Bi$_{4}$S$_{5}$ (space group I4/m, no. 87); ML-r2SCAN+rVV10, from the Fermi surface; ⟨ω$_{p}$⟩: 4.57 eV
Nb$_{3}$Zn$_{3}$Cr$_{4}$Ta$_{2}$ (space group C2/c, no. 15); ML-r2SCAN meta-GGA; plasma energy ħω_p: 1.88 eV
NiHf$_{24}$La$_{7}$N$_{32}$ (space group Cmcm, no. 63); ML-r2SCAN meta-GGA; plasma energy ħω_p: 2.94 eV
V$_{2}$CeNa$_{3}$Se$_{6}$ (space group C2/m, no. 12); ML-r2SCAN meta-GGA; plasma energy ħω_p: 0.35 eV
Sr2NiZr4As3 (space group P-4m2); ML-r2SCAN meta-GGA; plasma energy ħω_p: 2.37 eV
Mn4EuP12 (space group Im-3); ML-r2SCAN meta-GGA; plasma energy ħω_p: 1.38 eV
Nb$_{2}$AlAs$_{6}$Pd$_{18}$Rh$_{3}$ (space group I4/mmm, no. 139); ML-r2SCAN meta-GGA; plasma energy ħω_p: 2.94 eV
Mg$_{2}$Ag$_{3}$In$_{3}$ (space group P$\bar{6}$2m, no. 189); ML-r2SCAN meta-GGA; plasma energy ħω_p: 6.23 eV
ZrCu$_{3}$GeB$_{4}$W$_{3}$ (space group Pmma, no. 51); ML-r2SCAN meta-GGA; plasma energy ħω_p: 3.28 eV
Mn$_{3}$Ge (space group Pm$\bar{3}$m, no. 221); ML-r2SCAN meta-GGA; plasma energy ħω_p: 3.34 eV
Ag$_{2}$Pd$_{3}$Ge$_{2}$ (space group C2/m, no. 12); ML-r2SCAN meta-GGA; plasma energy ħω_p: 5.15 eV
ordered Ni$_{3}$Ga$_{0.2}$Al$_{0.8}$ (space group P4/mmm, no. 123); ML-r2SCAN meta-GGA; plasma energy ħω_p: 3.69 eV